compound  functional  remark  conduction band discontinuity ΔEc (positive if higher in the second layer) [eV]
Ba0.5Pb0.5HfO3/K0.5Na0.5NbO3 on SrTiO3(001)  an ML model of a dielectric-dependent hybrid+SOC  this method failed a lab check  -1.4
β-Al0.5Ga1.5O3/β-Al1.25In0.5Ga0.25O3 on β-Al0.75In0.25GaO3(−201)  an ML model of a dielectric-dependent hybrid+SOC  this method failed a lab check  0.3